Approximate values from a learned model for known or invented materials:

ML-DFT (PBEsol) gives Y3Co4Si12 (Cmce) a bulk resistivity at room temperature of 55 micro-ohm cm.

ML-r2SCAN meta-GGA predicts that La2Y2Si2O (I4/mmm) has a bulk resistivity at room temperature of 81 micro-ohm cm.